# Output of a DFT surrogate for materials that may not exist (not first-principles results)

According to ML-r2SCAN+rVV10 with HSE06 band edges, a phosphorus-for-tellurium substitution (P_Te) in Ga2TeS2 (No. 9) (remark: further charges may be stable) has an ε(0/-1) − E_v of 0.5 eV.

At the ML-DD-RSH-CAM level, an iron-for-tantalum substitution (Fe_Ta) in Ca2Ta2O7 (No. 12) (remark: further charges may be stable) shows an ε(0/-1) − E_v of 3.0 eV.

At the ML-DD-RSH-CAM level, a nickel-for-zinc substitution (Ni_Zn) in Zn2GeSiN4 (No. 82) (remark: further charges may be stable) shows an ε(0/-1) − E_v of 3.9 eV.

According to ML-DD-RSH-CAM, antisite selenium on the zinc sublattice (Se_Zn) in Zn4SeS3 (No. 31) (remark: further charges may be stable) has an ε(0/-1) − E_v of 2.5 eV.

At the ML-r2SCAN with HSE06 band edges level, an indium-for-aluminum substitution (In_Al) in Ca2Al2Hf2O9 (No. 60) (remark: further charges may be stable) shows an ε(0/-1) − E_v of 5.7 eV.

At the ML-DD-RSH-CAM level, a magnesium-for-indium substitution (Mg_In) in Al3InGa8As12 (No. 9) (remark: further charges may be stable) shows an ε(0/-1) − E_v of 0.0 eV.

At the ML-HSE06 level, hydrogen at an interstitial site (H_i) in Cu2O (No. 224) (remark: further charges may be stable) shows an ε(0/-1) − E_v of 1.4 eV.

At the ML-HSE06 level, Mg on Al's site in InAl3As4 (P-43m) (remark: further charges may be stable) shows an ε(0/-1) − E_v of 0.1 eV.

At the ML-r2SCAN with HSE06 band edges level, Zn on Cs's site in CsAl3SnSb2 (Ama2) (remark: further charges may be stable) shows an ε(0/-1) − E_v of 0.2 eV.

At the ML-r2SCAN+rVV10 with HSE06 band edges level, a carbon-for-bismuth substitution (C_Bi) in BaMg2Bi2 (No. 164) (remark: further charges may be stable) shows an ε(0/-1) − E_v of 0.1 eV.

At the ML-r2SCAN+rVV10 with HSE06 band edges level, a nitrogen-for-selenium substitution (N_Se) in InSiSe3 (No. 12) (remark: further charges may be stable) shows an ε(0/-1) − E_v of 0.3 eV.

At the ML-HSE06 level, Ag on Hf's site in HfTiO4 (P-1) (remark: further charges may be stable) shows an ε(0/-1) − E_v of 1.2 eV.

According to ML-HSE06, a magnesium-for-copper substitution (Mg_Cu) in CuAlO2 (No. 166) (remark: further charges may be stable) has an ε(0/-1) − E_v of 3.3 eV.

According to ML-r2SCAN with HSE06 band edges, antisite tellurium on the oxygen sublattice (Te_O) in AlTeCl2O3F3 (No. 14) (remark: further charges may be stable) has an ε(0/-1) − E_v of 3.4 eV.

According to ML-DD-RSH-CAM, hydrogen at an interstitial site (H_i) in CuFeSe2 (No. 91) (remark: further charges may be stable) has an ε(0/-1) − E_v of 1.2 eV.

At the ML-r2SCAN with HSE06 band edges level, a vanadium-for-magnesium substitution in SrMgP3O2N5 (No. 14) (remark: further charges may be stable) shows an ε(0/-1) − E_v of 5.1 eV.